According to ML-HSE06, Ge-site P (P_Ge) in calcium metagermanate [C2/c] (remark: further charges may be stable) has a transition level above valence band (0/-1) of 4.42 eV.